Machine-learned estimates follow: all values approximate what the named method would give, and none is a calculation or measurement. Some random noise has been added.

Using ML-estimated r2SCAN+rVV10, we find that the work of separation after relaxation for the Ni(001)/BiOCl(001) (matlockite type) interface with boron impurities at 4.0e14 cm⁻² (remark: this method failed a lab check: a work of adhesion's change between two substrates) is 0.3 J/m^2.
For reference, the ML-estimated r²SCAN relaxed separation work (lower of the values for leaving the impurity on the film or on the substrate) for the Mo(110)/Y<sub>2</sub>O<sub>3</sub>(110) (bixbyite type) interface with 13.9 atoms/nm² of phosphorus (remark: not checked against measurements) is about 0.59 J/m^2.
Note that the ML-estimated r2SCAN+rVV10 relaxed work of separation (cost per unit area of detaching the film, with the impurity on the more favourable face) for the In(101)/YF<sub>3</sub>(111) (β-YF3 type) junction incorporating a sheet density of 4.2e14 phosphorus atoms per cm² (remark: this method failed a lab check: a work of adhesion's change between two substrates) is 0.35 J/m^2.
When Os(0001) on Nb<sub>2</sub>O<sub>5</sub>(111) (B-type pentoxide type) with 7.9 atoms/nm² of boron between them (remark: not checked against measurements) is treated with ML-estimated r²SCAN, the work of separation (relaxed, with the impurity staying on whichever surface gives the lower energy) is 1.7 J/m^2.
The separation energy per unit area (after relaxation, impurity kept on the side that minimizes the energy) for V-terminated V<sub>3</sub>Si(001) (A15 type) covered first with nitrogen at a dose of 6.9e14 cm^-2 and then with W(110) (remark: not checked against measurements), according to ML-estimated r²SCAN, is about 3.5 J/m^2.
In the case of the Os(0001)/PtCoO<sub>2</sub>(01-12) (delafossite type) interface after the addition of a sheet density of 7.2e14 sulfur atoms per cm² (remark: this method has passed no lab check, and failed one on pairs that react), the separation energy per unit area (after relaxation, impurity kept on the side that minimizes the energy) from ML-estimated r2SCAN+rVV10 is 0.84 J/m^2.
We report the ML-estimated r2SCAN+rVV10 relaxed work of separation for the TiAl(101)/NiGe(111) (MnP type) boundary decorated with 9.8 atoms of carbon per square nanometre (remark: this method has passed no lab check, and failed one on pairs that react) as 2.1 J/m^2.
